At the ML-r²SCAN level, the (0001) surface of Dy8MnFeP7 (P-31m) shows a specific surface energy of 1.15 J/m^2.
At the ML-HSEsol level, AgNiAcO4 (Pna21) shows an estimated bandgap of 1.01 eV.
According to ML-r2SCAN+rVV10, Fm-3m KCl(110) on Fm-3m Xe(111) (remark: this method failed a lab check) has a work of separation of 0.12 J/m^2.
According to ML-r²SCAN, Hf4MoZn3 (P4/mmm) has an estimated bandgap of 0.00 eV.